Estimated by a model fitted to DFT

ML-predicted r2SCAN+rVV10 gives hexagonal Tc(0001) grown on B2 TmTl(111) a work of separation per unit area of 3.03 J/m2.
ML-predicted r2SCAN+rVV10 gives P-62m TaN(10-11) on P4/mbm Nb3B2(110) a work of separation per unit area of 4.21 J/m2.
ML-predicted r2SCAN+rVV10 predicts that hexagonal Cd(10-10) grown on orthorhombic LaAsTe(001) (remark: this method failed a lab check: work of separation) has a work of separation per unit area of 0.83 J/m2.
ML-predicted r2SCAN+rVV10 gives hexagonal MoP(10-11) grown on hexagonal ZnO(10-10) (remark: this method failed a lab check: work of separation) a work of separation per unit area of 1.79 J/m2.
ML-predicted r2SCAN+rVV10 gives tetragonal TiGa$_{3}$(112) grown on cubic SrO(100) (remark: this method failed a lab check: work of separation) a work of separation per unit area of 1.22 J/m2.
ML-predicted r2SCAN+rVV10 predicts that I4/mcm Mo5Si3(101) on Immm Na2PtO2(011) (remark: this method failed a lab check: work of separation) has a work of separation per unit area of 1.58 J/m2.
ML-predicted r2SCAN+rVV10 predicts that hexagonal Hf(10-11) grown on cubic TmMg(100) has a work of separation per unit area of 2.67 J/m2.
ML-predicted r2SCAN+rVV10 predicts that cubic YZn(100) grown on hexagonal MgB$_{2}$(10-10) has a work of separation per unit area of 4.61 J/m2.
ML-predicted r2SCAN+rVV10 gives tetragonal Mn$_{2}$Au(001) grown on cubic TiN(100) a work of separation per unit area of 2.24 J/m2.
ML-predicted r2SCAN+rVV10 predicts that RuAl(110) deposited on CaO(110) (remark: this method failed a lab check: a work of adhesion's change between two substrates) has an interface separation energy of 1.62 J/m2.
ML-predicted r2SCAN+rVV10 gives rhombohedral Bi(0001) grown on cubic GaAs(111)A (remark: this method failed a lab check: work of separation) a work of separation per unit area of 0.67 J/m2.
ML-predicted r2SCAN+rVV10 predicts that cubic BP(110) grown on orthorhombic La$_{3}$TaO$_{7}$(001) has a work of separation per unit area of 0.87 J/m2.
ML-predicted r2SCAN+rVV10 predicts that Sc(0001) deposited on Ta-terminated Ta$_{2}$N(0001) (remark: this method has passed no lab check, and failed one on pairs that react) has an interface separation energy of 3.94 J/m2.
ML-predicted r2SCAN+rVV10 predicts that monoclinic Cu$_{6}$Sn$_{5}$(001) grown on orthorhombic perovskite NaMgF$_{3}$(001) (remark: this method failed a lab check: work of separation) has a work of separation per unit area of 0.47 J/m2.
ML-predicted r2SCAN+rVV10 gives cubic InP(111)A grown on hexagonal CdS(0001)B a work of separation per unit area of 1.66 J/m2.
ML-predicted r2SCAN+rVV10 predicts that rock-salt NbN(100) grown on hexagonal ZrB$_{2}$(10-11) has a work of separation per unit area of 2.64 J/m2.
ML-predicted r2SCAN+rVV10 gives Pm-3m HfRu(110) on I4/mmm TaNi2(112) a work of separation per unit area of 4.42 J/m2.
ML-predicted r2SCAN+rVV10 gives hexagonal NbN(10-10) grown on tetragonal ZnGa$_{2}$Te$_{4}$(100) (remark: this method failed a lab check: work of separation) a work of separation per unit area of 0.34 J/m2.
ML-predicted r2SCAN+rVV10 gives face-centered cubic Pt(100) grown on B2 PrHg(110) a work of separation per unit area of 4.19 J/m2.
ML-predicted r2SCAN+rVV10 gives Fd-3m LaRh2(111) on R-3m Bi(0001) a work of separation per unit area of 2.06 J/m2.
ML-predicted r2SCAN+rVV10 gives cubic PrB$_{6}$(111) grown on monoclinic ZrS$_{3}$(001) (remark: this method failed a lab check: work of separation) a work of separation per unit area of 0.56 J/m2.
ML-predicted r2SCAN+rVV10 gives cubic NaBr(110) grown on orthorhombic PbBi$_{2}$S$_{4}$(001) a work of separation per unit area of 0.36 J/m2.
ML-predicted r2SCAN+rVV10 gives P4/mmm TaRu(101) on Pm-3m Ba3SnO(111) a work of separation per unit area of 2.26 J/m2.
ML-predicted r2SCAN+rVV10 gives A15 Nb$_{3}$Au(100) grown on cubic AuZn(100) a work of separation per unit area of 3.46 J/m2.